Estimates, from a fitted model

For each compound: ML-estimated linear thermal expansion coefficient [ppm/K]; ML-estimated formation energy [eV/atom]; ML-estimated bulk modulus [gigapascals]; ML-estimated modulus of rigidity [GPa]
Sr₀.₉₈Nd₀.₀₂: 23.5, -0.01, 12.1, 5.4
Co₂.₅₁Rh₀.₄₉O₄: 10.2, -1.29, 195, 65
CsO₅TiV: 11.0, -2.78, 66, 37
CoMn: 10.2, -0.15, 168, 90
cesium cadmium triiodide: 31.3, -1.18, 13.7, 6.6
Pt₁₃₆Rb₂₄: 9.9, -0.06, 165, 69
Al5Pd2Cl19: 23.8, -1.53, 9.7, 5.7
Ca2Te2O7: 11.2, -2.12, 89, 48
Ta3Bi5O15: 6.4, -2.12, 83, 54
Na9Bi2O6: 25.0, -1.41, 38.8, 23
Ca₄.₉₇Nd₀.₀₃P₃O₁₂F: 13.1, -3.35, 96, 44
Mn₂Sb₀.₇₆Bi₀.₂₄: 28.6, -0.09, 53, 23
LuVS4 (I41/amd): 9.2, -1.37, 64, 23
Ba₀.₉₄Ca₀.₀₆Ti₈O₁₆: 9.0, -3.33, 149, 70
CoFeNiTi: 11.9, -0.29, 168, 64
Mg₃S₁₆Tl₄W₃Zr: 14.0, -0.90, 27.4, 15